Surrogate-model predictions

{"formula": "m-hafnium dioxide", "case": "Ni-O pair (Ni_i–O_i)", "xc": "ML-estimated HSE06", "association energy (neutral defects, positive = bound) [eV]": 2.23}
{"formula": "wurtzite gallium(III) nitride", "sg": "#186", "case": "P-Ti pair (P_N–Ti_Ga)", "xc": "ML-HSE06", "association energy ((P_N–Ti_Ga)^+ from P_N^0 + Ti_Ga^+, positive = bound) [eV]": 0.08}